Surrogate-model predictions for materials that may not exist.

compound	symmetry	functional	remark	result
amorphous Si57La25Ge9B9 oxide	-	ML-r²SCAN+rVV10	a learned potential made the glass	energy of formation from the elements -3.0 eV/atom
interface of BaGe0.5Sn0.5O3 with SrHf0.25Zr0.75O3, pseudomorphic on YInO3(001)	-	an ML model of a dielectric-dependent hybrid+SOC	this method failed a lab check	valence band step from SrZr0.75Hf0.25O3 to BaSn0.5Ge0.5O3 0.3 eV
NiP on 3C-SiC(110)	-	ML-r²SCAN	-	interfacial energy 2.1 J m⁻²
intermetallic Y5Ni2Bi	Pbam	ML-r²SCAN	without LO-TO splitting	highest-frequency Γ mode without LO–TO splitting 190 cm⁻¹